We used a machine-learned model to estimate what the named method would give for every value below; these are not calculations or measurements. Some random noise has been added.

Question: For Au(001) deposited over O impurities at 1.1e15 cm⁻² on Si-ended CoSi(111) (FeSi structure) (remark: not checked against measurements), what is the relaxed work of adhesion in estimated r2SCAN? Answer: about 0.49 J/m2.
For the pair binding energy (energy of the isolated neutral defects minus that of the neutral pair) of substitutional P on the O site with P on the Mg sublattice as its nearest neighbour in MgO (Fm-3m), estimated HSE06 yields about 5.7 eV.
Entry for Ru(0001) deposited over 1.3e15 atoms/cm² of H on Sr-ended SrSnO3(010) (orthorhombic perovskite structure) (remark: not checked against measurements): estimated r2SCAN work of separation (relaxed, with the impurity staying on whichever surface gives the lower energy) = about 0.63 J/m2.
In estimated r2SCAN, the interfacial segregation energy (energy at the preferred interface site, taking the semiconductor interior as zero) associated with Mg on the Ge sublattice at the boundary between Ge(001) and a film of ScSi (remark: an idealized interface) is -2.4 eV.
For reference, the estimated r2SCAN+rVV10 relaxed separation work for the Ni(111)/BaF2(111) (fluorite structure) interface with 12.2 atoms/nm² of N (remark: this method failed a lab check: a work of adhesion's change between two substrates) is 0.60 J/m2.
Here the work of separation after relaxation for TiAl(101) deposited over F at 1/4 monolayer coverage on orthorhombic perovskite-type CaZrO3(001) (remark: this method failed a lab check: a work of adhesion's change between two substrates) is given by estimated r2SCAN+rVV10 as 1.8 J/m².
The estimated HSE06 number for the pairing energy (isolated neutral defects minus neutral pair, positive if bound) of the nearest-neighbour pair of Si substituting for Y and the V_Y defect in Y2O3 (Ia-3) is 4.48 eV.
